Estimated by a model fitted to DFT

yttrium chromite (001) covered by Hf2Te(001) was studied in ML-predicted r2SCAN+rVV10 (remark: this method failed a lab check: work of separation), where its work of separation equals 1.56 J/m².
Within ML-predicted r2SCAN+rVV10, CaZn2P2(0001) covered by indium nitride (0001)A is found to have a work of separation of 1.9 J/m².
Within ML-predicted r2SCAN+rVV10, the hafnium(0001)/Ti-terminated tetragonal perovskite-type lead titanate (100) interface (remark: this method failed a lab check: a work of adhesion's change between two substrates) is found to have a work of separation of 3.11 J/m².
Within ML-predicted r2SCAN+rVV10, zirconium monogermanide (110) covered by Ti3B4(001) is found to have a work of separation of 2.64 J/m².
aluminum fluoride (0001) covered by Ba3As2O8(0001) was studied in ML-predicted r2SCAN+rVV10, where its work of separation equals 0.32 J/m².
Within ML-predicted r2SCAN+rVV10, Cmce Bi2TeO6(110) on Pnma GdAlO3(110) is found to have a work of separation of 2.87 J/m².
the scandium(0001)/silica(101) (α-cristobalite type) interface was studied in ML-predicted r2SCAN+rVV10 (remark: this method failed a lab check: a work of adhesion's change between two substrates), where its work of separation equals 1.57 J/m².
Within ML-predicted r2SCAN+rVV10, ytterbium(111) covered by PtCoO2(01-12) is found to have a work of separation of 2.97 J/m².
pentamolybdenum trisilicide (101) covered by holmium(0001) was studied in ML-predicted r2SCAN+rVV10, where its work of separation equals 3.61 J/m².
Within ML-predicted r2SCAN+rVV10, the Pt3Sn(111)/rutile-type tin dioxide (101) interface (remark: this method failed a lab check: a work of adhesion's change between two substrates) is found to have a work of separation of 2 J/m².
Within ML-predicted r2SCAN+rVV10, ditantalum silicide (101) covered by titanium monosilicide (210) is found to have a work of separation of 3.52 J/m².
Within ML-predicted r2SCAN+rVV10, the platinum(111)/scheelite-type YLF(101) interface (remark: this method failed a lab check: a work of adhesion's change between two substrates) is found to have a work of separation of 0.53 J/m².
Within ML-predicted r2SCAN+rVV10, bismuth oxybromide (001) covered by Sr2In2O5(100) is found to have a work of separation of 0.46 J/m².
P63/m Nb3S4(11-20) on P6/mmm YB2(11-20) was studied in ML-predicted r2SCAN+rVV10, where its work of separation equals 1.47 J/m².
Within ML-predicted r2SCAN+rVV10, NdPt2(110) covered by bcc tungsten(110) is found to have a work of separation of 4.17 J/m².
Within ML-predicted r2SCAN+rVV10, δ-NbN(100) covered by ErMg(100) is found to have a work of separation of 2.51 J/m².
Within ML-predicted r2SCAN+rVV10, Pmn21 TaIrTe4(001) on R-3m SrSn2As2(0001) is found to have a work of separation of 0.36 J/m².
Within ML-predicted r2SCAN+rVV10, the titanium(0001)/Y-terminated aluminium diboride-type yttrium diboride (0001) interface (remark: this method has passed no lab check, and failed one on pairs that react) is found to have a work of separation of 2.79 J/m².
Within ML-predicted r2SCAN+rVV10, the vanadium(110)/wurtzite-type gallium nitride (11−20) interface (remark: this method failed its lab check) is found to have a work of separation of 3.43 J/m².
Within ML-predicted r2SCAN+rVV10, Pnma PtSi(100) on P-62m CaAgP(10-10) (remark: this method failed a lab check: work of separation) is found to have a work of separation of 2.37 J/m².
the iron(110)/wurtzite-type aluminum nitride (10−10) interface was studied in ML-predicted r2SCAN+rVV10 (remark: this method failed its lab check), where its work of separation equals 2.49 J/m².
Within ML-predicted r2SCAN+rVV10, aluminum carbide (0001) covered by SrTl(111) (remark: this method failed a lab check: work of separation) is found to have a work of separation of 0.97 J/m².
Within ML-predicted r2SCAN+rVV10, silica(001) [I-42d] covered by YbPd(110) (remark: this method failed a lab check: work of separation) is found to have a work of separation of 2.51 J/m².
Within ML-predicted r2SCAN+rVV10, Im-3m Cr(100) on Fm-3m LiF(100) (remark: this method failed a lab check: work of separation) is found to have a work of separation of 0.77 J/m².
zinc gallate (100) covered by barium indate (100) was studied in ML-predicted r2SCAN+rVV10, where its work of separation equals 3.51 J/m².
lithium arsenide (0001) covered by Nb3Au(111) was studied in ML-predicted r2SCAN+rVV10 (remark: this method failed a lab check: work of separation), where its work of separation equals 2.04 J/m².
Fm-3m Cu(111) on Pnma HfSi(001) was studied in ML-predicted r2SCAN+rVV10, where its work of separation equals 2.86 J/m².
the sodium(110)/wurtzite-type beryllium oxide (11−20) interface was studied in ML-predicted r2SCAN+rVV10 (remark: this method failed a lab check: a work of adhesion's change between two substrates), where its work of separation equals 0.35 J/m².
Cmcm CaAg(010) on I4/mmm La2BiO2(101) was studied in ML-predicted r2SCAN+rVV10, where its work of separation equals 1.45 J/m².
Within ML-predicted r2SCAN+rVV10, P-31m CaSb2O6(11-20) on R-3c Fe2O3(0001) is found to have a work of separation of 1.26 J/m².
AgLaOS(102) covered by lanthanum monosulfide (100) was studied in ML-predicted r2SCAN+rVV10 (remark: this method failed a lab check: work of separation), where its work of separation equals 1.36 J/m².
P213 PdGa(100) on Im-3m Na(110) was studied in ML-predicted r2SCAN+rVV10, where its work of separation equals 1.39 J/m².